Machine-learning estimates, not calculations

ML-predicted r2SCAN+rVV10 run on tetragonal potassium tetrachloroplatinate (001)/hexagonal cadmium sulfide (10-10) finished: ideal work of separation (W_sep) = 0.3 J m-2
ML-predicted r2SCAN+rVV10 run on FeB-type zirconium monogermanide (001)/cubic FeCo(110) finished: ideal work of separation (W_sep) = 3.1 J m-2
ML-predicted r2SCAN+rVV10 run on gold(001) deposited on thorium dioxide (110) (remark: this method failed a lab check: a work of adhesion's change between two substrates) finished: separation work = 1 J m-2
ML-predicted r2SCAN+rVV10 run on palladium(001) deposited on zirconium monosilicide (210) (remark: this method has passed no lab check, and failed one on pairs that react) finished: separation work = 4.4 J m-2
ML-predicted r2SCAN+rVV10 run on tetragonal Nb21S8(110)/body-centered tetragonal indium(101) finished: ideal work of separation (W_sep) = 2.9 J m-2
ML-predicted r2SCAN+rVV10 run on orthorhombic LaOS(110)/orthorhombic K2PtS2(011) finished: ideal work of separation (W_sep) = 0.9 J m-2
ML-predicted r2SCAN+rVV10 run on orthorhombic germanium selenide (001)/rhombohedral bismuth ferrite (11-20) finished: ideal work of separation (W_sep) = 0.6 J m-2
ML-predicted r2SCAN+rVV10 run on cubic cobalt monosilicide (100)/tetragonal Cu2ZnSiTe4(001) (remark: this method failed a lab check: work of separation) finished: ideal work of separation (W_sep) = 1.6 J m-2
ML-predicted r2SCAN+rVV10 run on hexagonal molybdenum mononitride (10-10)/tetragonal copper zinc germanium selenide (001) (remark: this method failed a lab check: work of separation) finished: ideal work of separation (W_sep) = 1.3 J m-2
ML-predicted r2SCAN+rVV10 run on hexagonal tantalum diboride (10-12)/cubic lead selenide (111) (remark: this method failed a lab check: work of separation) finished: ideal work of separation (W_sep) = 1.9 J m-2
ML-predicted r2SCAN+rVV10 run on orthorhombic thorium disulfide (001)/trigonal SrMg2As2(0001) finished: ideal work of separation (W_sep) = 1.3 J m-2
ML-predicted r2SCAN+rVV10 run on Zr(0001) on LaGaO3(010) (orthorhombic perovskite structure) (remark: this method failed a lab check: a work of adhesion's change between two substrates) finished: separation work = 3.8 J m-2
ML-predicted r2SCAN+rVV10 run on palladium(001) deposited on potassium chloride (001) (remark: this method failed a lab check: a work of adhesion's change between two substrates) finished: separation work = 0.6 J m-2
ML-predicted r2SCAN+rVV10 run on AlB2-type ThNi2(10-10)/orthorhombic copper germanium telluride (101) finished: ideal work of separation (W_sep) = 2.7 J m-2
ML-predicted r2SCAN+rVV10 run on tetragonal dititanium nitride (110)/wurtzite-derived Zn2PN3(100) (remark: this method failed a lab check: work of separation) finished: ideal work of separation (W_sep) = 3 J m-2
ML-predicted r2SCAN+rVV10 run on I-42m Cu2HgSiTe4(001) on R-3m NaRhO2(10-14) finished: ideal work of separation (W_sep) = 0.9 J m-2
ML-predicted r2SCAN+rVV10 run on P4mm BaTiO3(110) on Pm-3m SrZrO3(100) finished: ideal work of separation (W_sep) = 1.6 J m-2
ML-predicted r2SCAN+rVV10 run on hexagonal hafnium(10-10)/tetragonal SrGa4(112) finished: ideal work of separation (W_sep) = 2.6 J m-2
ML-predicted r2SCAN+rVV10 run on hexagonal molybdenum monocarbide (10-10)/cubic MgAu(100) finished: ideal work of separation (W_sep) = 2.9 J m-2
ML-predicted r2SCAN+rVV10 run on tetragonal SrGa4(101)/hexagonal niobium nitride (10-10) finished: ideal work of separation (W_sep) = 1.3 J m-2
ML-predicted r2SCAN+rVV10 run on P6422 TaSi2(10-10) on P4/nmm InBi(001) finished: ideal work of separation (W_sep) = 1.2 J m-2
ML-predicted r2SCAN+rVV10 run on cubic hafnium carbide (100)/hexagonal calcium monophosphide (10-10) (remark: this method failed a lab check: work of separation) finished: ideal work of separation (W_sep) = 1.2 J m-2
ML-predicted r2SCAN+rVV10 run on zirconium(0001) deposited on lithium chloride (110) (remark: this method failed a lab check: a work of adhesion's change between two substrates) finished: separation work = 0.9 J m-2
ML-predicted r2SCAN+rVV10 run on cubic cobalt disilicide (110)/tetragonal zirconium monosulfide (001) finished: ideal work of separation (W_sep) = 1.7 J m-2